Estimates for ideal, clean interfaces

[estimated r2SCAN+rVV10] bcc W(100) deposited on W5Si3(100): interfacial work of separation = 3.85 J m-2
[estimated r2SCAN+rVV10] Zr5Al3C(10-10) deposited on Ru(10-10): interfacial work of separation = 4.62 J m-2
[estimated r2SCAN+rVV10] Li2O(111) deposited on InP(111)A: interfacial work of separation = 0.43 J m-2
[estimated r2SCAN+rVV10] P21/m Nb2Se3(10-1) on Cmcm NaAlF4(010) (remark: this method failed a lab check: work of separation): interfacial work of separation = 0.26 J m-2
[estimated r2SCAN+rVV10] FeAl3Si2(100) deposited on TaRu(101): interfacial work of separation = 3.89 J m-2
[estimated r2SCAN+rVV10] Ru5Si3(110) deposited on Ho(0001): interfacial work of separation = 4.18 J m-2
[estimated r2SCAN+rVV10] C2/m Pt3Si(110) on C2/m MgV2O6(001) (remark: this method failed a lab check: work of separation): interfacial work of separation = 0.94 J m-2
[estimated r2SCAN+rVV10] TiSi(110) deposited on TiGe2(111): interfacial work of separation = 2.6 J m-2
[estimated r2SCAN+rVV10] BaO2(110) deposited on cubic GeTe(100): interfacial work of separation = 0.47 J m-2
[estimated r2SCAN+rVV10] LaRh2(111) deposited on BaO2(001) (remark: this method failed a lab check: work of separation): interfacial work of separation = 2.8 J m-2
[estimated r2SCAN+rVV10] FePt(001) deposited on ZrW2(111): interfacial work of separation = 5.47 J m-2
[estimated r2SCAN+rVV10] Lu2SiO5(10-1) deposited on BeS(111)B: interfacial work of separation = 1.37 J m-2
[estimated r2SCAN+rVV10] CuPd(110) on a SnO2(100) (rutile structure) substrate (remark: this method failed a lab check: a work of adhesion's change between two substrates): interfacial work of separation = 1.29 J m-2
[estimated r2SCAN+rVV10] InVO4(010) deposited on InGaZnO4(11-20): interfacial work of separation = 0.7 J m-2
[estimated r2SCAN+rVV10] Ca3WO6(010) deposited on LaCrO3(100): interfacial work of separation = 2.98 J m-2
[estimated r2SCAN+rVV10] P-421m BaSe3(100) on Fd-3m C(111): interfacial work of separation = 1.42 J m-2
[estimated r2SCAN+rVV10] Nb(110) deposited on β-W(100): interfacial work of separation = 5.36 J m-2
[estimated r2SCAN+rVV10] Cu2HgGeS4(110) deposited on Si(100): interfacial work of separation = 1.53 J m-2
[estimated r2SCAN+rVV10] ZrRu(100) deposited on ZrS3(001) (remark: this method failed a lab check: work of separation): interfacial work of separation = 3.69 J m-2
[estimated r2SCAN+rVV10] Pm-3m YPt3(110) on Fm-3m RbF(100) (remark: this method failed a lab check: work of separation): interfacial work of separation = 0.94 J m-2
[estimated r2SCAN+rVV10] Pt(001) on an Y2Si2O7(111) (thortveitite structure) substrate (remark: this method failed a lab check: a work of adhesion's change between two substrates): interfacial work of separation = 1.04 J m-2
[estimated r2SCAN+rVV10] I4/mmm TaNi2(001) on I4/mcm TiSb2(101): interfacial work of separation = 3.05 J m-2
[estimated r2SCAN+rVV10] NbIr3(110) deposited on Sr2Ru3O10(100): interfacial work of separation = 3.1 J m-2
[estimated r2SCAN+rVV10] Pd(001) on Ca-ended CaTiO3(010) (orthorhombic perovskite structure) (remark: this method failed a lab check: a work of adhesion's change between two substrates): interfacial work of separation = 1.39 J m-2
[estimated r2SCAN+rVV10] ZnSe2(100) deposited on NaCl(100): interfacial work of separation = 0.21 J m-2
[estimated r2SCAN+rVV10] RuO2(110) deposited on β-W(100): interfacial work of separation = 4.32 J m-2
[estimated r2SCAN+rVV10] Ac(111) deposited on AgGaSe2(101) (remark: this method failed a lab check: work of separation): interfacial work of separation = 1.85 J m-2
[estimated r2SCAN+rVV10] NdAlO3(11-20) deposited on Te(10-10): interfacial work of separation = 0.45 J m-2
[estimated r2SCAN+rVV10] Cmcm FeAl6(001) on P6/mmm YGa2(0001): interfacial work of separation = 2.53 J m-2
[estimated r2SCAN+rVV10] cubic PbTiO3(110) deposited on LiZnN(110): interfacial work of separation = 1.54 J m-2
[estimated r2SCAN+rVV10] Hf3Al3C5(0001) deposited on Pt(111): interfacial work of separation = 5.07 J m-2
[estimated r2SCAN+rVV10] AgCuS(001) deposited on TeO2(110): interfacial work of separation = 0.83 J m-2